At the ML-r2SCAN+rVV10 level, rock-salt PaN(100) deposited on orthorhombic BaTiO₃(010) (remark: this method failed a lab check) shows an ideal work of separation of 1.8 J/m2.